Estimates, from a fitted model

Each compound, then its ML-estimated E_g [eV]
NaInS<sub>0.79</sub>Se<sub>1.21</sub> (R-3m, No. 166), 2.51
TiCo0.46Ni0.54O3, 2.27
O4SiTeY2, 2.69
AgBa<sub>2</sub>GaTe<sub>4</sub>, 1.21
InAs0.25P0.75 (P63mc), 1.18
Cu<sub>10</sub>Zn<sub>2</sub>Bi<sub>4</sub>S<sub>13</sub>, 1.08
NaLaGeTe<sub>4</sub>, 1.16
HNbCuO4 (Imma), 2.70